Yb<sub>3</sub>MgSe<sub>7</sub> (Cmcm), (131) face by an ML model of the study of adsorption in HSE06 (starting from r2SCAN's structures) → adsorption energy of O by HSE06 1.04 eV